A fitted model's guesses for real and hypothetical materials (not first-principles results).

ML-r²SCAN predicts that Mn3Rh4Cu (R-3m) has a plasma frequency of 3.78 eV.
ML-r²SCAN gives ScTi2Ga2Rh (Cm) a plasma frequency of 2.05 eV.